Pm-3m ZrRh3(100) on F-43m GaSb(110), fit 2 / ML-r²SCAN+rVV10 with HSE06 band edges (remark: this method failed a lab check) / n-type SBH 0.47 eV
ZrV2Al4 (I4/mmm) / ML-r²SCAN / formation energy -0.46 eV per atom